Estimated by a model fitted to DFT

crystal & symmetry & case & theory & migration barrier [eV] \\
\hline
ZrO2 & P42/nmc & As migration by the vacancy mechanism, tetragonal, on O's site, paired with a vacancy of O, charge +1 & estimated HSE & 2.07 \\
rock-salt tantalum carbide & Fm-3m & migration of the Si_Ta–V_Ta pair & surrogate r²SCAN & 4.49 \\